Formula	Symmetry	System	Theory	VBM depth below vacuum [eV]
CuCrAs$_2$S$_6$(100)	No. 5	from the bulk band edges	ML-HSE06	6.30